Machine-learning estimates, not calculations

We ran estimated HSE06 on Hf on interstitial sites with charge +4 in CaF2 (fluorite-type) and found that its migration barrier is 3.02 eV.